# Machine-learning estimates (not calculations)

With ML-r²SCAN, we obtain for a neutral Ge monovacancy (V(Ge)) in Zr2GeSi in Amm2, No. 38 (Ge-rich chemical potentials) an E_f of 2.44 eV.
Calculations on a neutral N vacancy in Ba5MoN4 in I41/a (N-rich) with ML-r²SCAN yield an E_f of 2.59 eV.
With ML-r²SCAN, we obtain for a neutral Mg vacancy in ScMgO in Cmce (Mg-rich) an E_f of 0.98 eV.
Calculations on a neutral O monovacancy (V(O)) in CrAsO4 in Pna21, No. 33 (O-rich chemical potentials) with ML-r²SCAN yield an E_f of 2.49 eV.
Calculations on a neutral O vacancy in AlPO4 in P21 (O-rich) with ML-r2SCANh yield an E_f of 4.77 eV.
Calculations on a neutral Ba monovacancy (V(Ba)) in BaPt5 in P6/mmm, No. 191 (Ba-rich chemical potentials) with ML-r²SCAN yield an E_f of 5.16 eV.
With ML-r2SCAN+rVV10, we obtain for a neutral F monovacancy (V(F)) in Sr3ZrF10 in Cmcm, No. 63 (F-rich chemical potentials) an E_f of 6.35 eV.
With ML-r²SCAN, we obtain for a neutral Sc monovacancy (V(Sc)) in Sc2NiIr in P4/mmm, No. 123 (Sc-rich chemical potentials) an E_f of 3.09 eV.
With ML-r²SCAN, we obtain for a neutral O vacancy in K3YSb2O6 in P-3m1 (O-rich) an E_f of 4.35 eV.
With ML-r2SCAN+rVV10, we obtain for a neutral S monovacancy (V(S)) in K4RhIr3S8 in R-3m, No. 166 (S-rich chemical potentials) an E_f of 2.93 eV.
Calculations on a neutral S vacancy in Se4Be2Sb2S3 in P-3m1 (S-rich) with ML-r2SCAN+rVV10 yield an E_f of 1.36 eV.
Calculations on a neutral Fe monovacancy (V(Fe)) in Sc4Fe4SiTe2Pb3 in P21/m, No. 11 (Fe-rich chemical potentials) with ML-r²SCAN yield an E_f of 0.07 eV.